Estimated by a model fitted to DFT

Task: estimate the surrogate HSE06 result for an extra N atom between lattice sites adjacent to one Be atom in an interstitial position in theta-Al2O3.
Answer: binding energy associated with Be_i(+2) + N_i(0) → Be_i–N_i(+2) 0.39 eV

Q: What does surrogate HSE06 give for a vacancy of O next to interstitial Cr in β-Ga2O3?
A: The complex binding energy, v_O(+2) + Cr_i(+3) → v_O–Cr_i(+5) is -1.51 eV.

Task: estimate the ML-predicted HSE06 result for Zr on the Ge site beside In on the Ge site in rutile GeO2.
Answer: binding energy associated with In_Ge(+1) + Zr_Ge(0) → In_Ge–Zr_Ge(+1) 0.1 eV

Task: estimate the ML-estimated HSE06 result for a nearest-neighbor pair of a Ni interstitial and a Sn_Si substitution in hafnon, HfSiO4.
Answer: binding energy (positive if they attract) (between neutral defects) 0.58 eV

Q: What does estimated HSE06 give for a nearest-neighbor pair of an extra, interstitial cobalt atom and a Si_O substitution in rhombohedral LaAlO3 in R-3c?
A: The binding energy (positive if they attract) (Si_O(-2) + Co_i(+1) → Si_O–Co_i(-1)) is 1.26 eV.

Q: What does ML-predicted HSE06 give for a complex of C substituting for S and Se on the S site in 2H-WS2 in P63/mmc?
A: The neutral complex dissociation energy is 0.07 eV.

Q: What does surrogate HSE06 give for a complex of a Ni atom at an interstitial site and an extra, interstitial O atom in C in Fd-3m?
A: The complex binding energy for total charge -1 is 2.34 eV.

Task: estimate the surrogate HSE06 result for one La atom in place of a host Ga atom immediately neighbouring the Si_Ga substitutional defect in crystalline InGaZnO4, with Ga and Zn ordered in rows.
Answer: binding energy evaluated at the valence band's top 0.01 eV

Task: estimate the surrogate HSE06 result for magnesium on the silicon site beside iron substituting for silicon in beta-Si3N4.
Answer: fixed-charge binding energy for Fe_Si(+1) + Mg_Si(0) → Fe_Si–Mg_Si(+1) 0.9 eV

Q: What does estimated HSE06 give for the Cl_O-Zn_i complex in wurtzite ZnO?
A: The binding energy associated with Cl_O(+1) + Zn_i(+2) → Cl_O–Zn_i(+3) is -1.07 eV.

Task: estimate the ML-predicted HSE06 result for La substituting for Mg and F on the O sublattice side by side in MgO in Fm-3m.
Answer: binding energy for E_F pinned at the conduction band's bottom 0.65 eV

Q: What does ML-HSE06 give for substitutional Zr on the Ga site adjacent to one B atom in place of a host Ga atom in wurtzite GaN?
A: The binding energy evaluated at the valence band's top is 0.12 eV.

Q: What does ML-predicted HSE06 give for the Br_O-F_O pair in HfZrO4 in Pc (an ordered alloy)?
A: The binding energy (positive if they attract) (Br_O(+3) + F_O(+1) → Br_O–F_O(+4)) is -0.33 eV.

Task: estimate the surrogate HSE06 result for Sr occupying one B site next to the As monovacancy in c-BAs.
Answer: energy lowering upon pairing, Sr_B(-1) + v_As(-1) → Sr_B–v_As(-2) 2.18 eV

Task: estimate the ML-estimated HSE06 result for the Mo_Be-Ti_Be complex in wurtzite BeO.
Answer: binding energy of the complex formed via Mo_Be(+1) + Ti_Be(+1) → Mo_Be–Ti_Be(+2) -0.09 eV

Task: estimate the surrogate HSE06 result for a nearest-neighbor pair of a missing N atom and Al on the N site in wurtzite AlN.
Answer: neutral complex dissociation energy 1.92 eV